Estimates for ideal, clean interfaces

Pnma Nb2C(011) on P63/mmc InSe(0001)
functional: surrogate r2SCAN+rVV10
remark: this method failed a lab check: work of separation
work of separation per unit area: 1.36 J/m2

Imma BaAg2(011) on C2/m HgCdO2(11-1)
functional: surrogate r2SCAN+rVV10
remark: this method failed a lab check: work of separation
work of separation per unit area: 1.2 J/m2

Ru(0001)/NiSi2(111) interface
functional: surrogate r2SCAN+rVV10
remark: this method has passed no lab check, and failed one on pairs that react
interface separation energy: 4.4 J/m2

cubic YMg(110) with a cubic TiRu(110) overlayer
functional: surrogate r2SCAN+rVV10
work of separation per unit area: 3.05 J/m2

orthorhombic TlAgTe(001) with a rhombohedral InF3(0001) overlayer
functional: surrogate r2SCAN+rVV10
work of separation per unit area: 0.48 J/m2

orthorhombic RuGa2(001) with a rhombohedral Ba2NF(01-12) overlayer
functional: surrogate r2SCAN+rVV10
work of separation per unit area: 0.78 J/m2

P63/mmc Ru(0001) on P4/mmm TiAlN2(110) [rock salt (100)]
functional: surrogate r2SCAN+rVV10
work of separation per unit area: 2.76 J/m2

MgCu2-type HfMo2(110) with a CrB-type NiB(010) overlayer
functional: surrogate r2SCAN+rVV10
work of separation per unit area: 4.29 J/m2

β-Ta2N(10-10) with an orthorhombic Pd3S(001) overlayer
functional: surrogate r2SCAN+rVV10
work of separation per unit area: 3.55 J/m2

P63/mmc Ta4AlC3(0001) on I4/mmm NbGa3(001)
functional: surrogate r2SCAN+rVV10
work of separation per unit area: 4.5 J/m2

tetragonal TaP(103) with a hexagonal close-packed Lu(10-10) overlayer
functional: surrogate r2SCAN+rVV10
work of separation per unit area: 3.58 J/m2

tetragonal CuGaSe2(110) with a tetragonal TaTe4(100) overlayer
functional: surrogate r2SCAN+rVV10
remark: this method failed a lab check: work of separation
work of separation per unit area: 0.27 J/m2

cubic HgF2(111) with an orthorhombic BaZnOS(110) overlayer
functional: surrogate r2SCAN+rVV10
work of separation per unit area: 1.44 J/m2

tetragonal LaCuOS(001) with a hexagonal NbN(10-11) overlayer
functional: surrogate r2SCAN+rVV10
remark: this method failed a lab check: work of separation
work of separation per unit area: 2.73 J/m2

P42/n Zr3Ge(100) on Im-3m Li(100)
functional: surrogate r2SCAN+rVV10
work of separation per unit area: 1.82 J/m2

rhombohedral YOF(0001) with a monoclinic NbSb2(10-1) overlayer
functional: surrogate r2SCAN+rVV10
remark: this method failed a lab check: work of separation
work of separation per unit area: 0.25 J/m2